Approximate values from a learned model for real and hypothetical materials (not calculations).

formula & functional & remark & electron barrier [eV] \\
\hline
NbRh3 on Ge(110) & ML-r2SCAN with HSE06 band edges & this method failed a lab check & 0.58 \\
SrSi/InAlP₂(001) contact & ML-r2SCAN with HSE06 band edges & this method failed a lab check & 0.90 \\